Estimates, from a fitted model

# ML-estimated linear thermal expansivity [ppm/°C]; ML-estimated Hill shear modulus [gigapascals]; ML-estimated formation enthalpy per atom [eV atom⁻¹]; ML-estimated Debye temperature [K]
Ba₀.₉Cd₀.₁LiF₂.₈O₀.₁ 26.0, 38.6, -3.65, 381
Cu₂NaO 23.1, 23.4, -0.73, 281
ScGaO₃ 8.0, 88, -3.11, 614
In3N 16.2, 30.7, 0.09, 216
Pb₀.₉Cd₀.₁Te 20.6, 22.6, -0.36, 167
ZnSm₂O₄ 8.9, 55, -3.20, 379
RbCaBr3 (space group Pnma) 34.9, 9.1, -2.29, 160
W₀.₉₅Mo₀.₀₅O₂ 5.0, 110, -2.06, 464